{"compound": "Cs₇Sr₂ (112̄0) surface", "space_group": "P3̄m1, trigonal", "method": "ML-r2SCAN+rVV10", "surface energy γ [J/m^2]": 0.1}